# A fitted model's guesses for real and hypothetical materials (not simulated directly)

At the ML-r2SCAN meta-GGA level, La₂SnGe₂ [P4/mbm] shows an electronic density of states at the Fermi level N(EF) of 0.511 per eV per atom. According to ML-r2SCAN+U, PdMn(NO₄)F₂ [P2₁/c] has a F_vib(1000 K) of -211 meV/atom. At the ML-r2SCAN meta-GGA level, VRh2Pd [Ama2] shows a transport spin polarization of 4 %. According to ML-HSE06 with spin–orbit coupling, Al₀.₈₇₅Ga₀.₁₂₅As₀.₁₈₇₅P₀.₈₁₂₅/In₀.₃₇₅Al₀.₂₅Ga₀.₃₇₅As (substrate: GaP(001)) has a predicted band gap Eg of Al₀.₈₇₅Ga₀.₁₂₅As₀.₁₈₇₅P₀.₈₁₂₅ of 2.03 eV. According to ML-r2SCAN+U, Zn₃GaSbO₇ [I4̄3m] (for T = 300 K) has a wave-like tunneling share of κL in percent of 2.8. According to ML-r2SCAN+U+rVV10, K₂MoI₂Br₄ [C2/m] has a DOS effective mass m*_DOS (holes) of 2.75 m_e. At the ML-r2SCAN+rVV10 level, MgS₂ [C222] shows a theoretical density of 2.43 g/cm³. At the ML-r2SCAN+rVV10 level, PtCoO₂(011̄2) on top of HoRh(110), lattice match 2 shows a shortest film–substrate distance of 2.17 Å.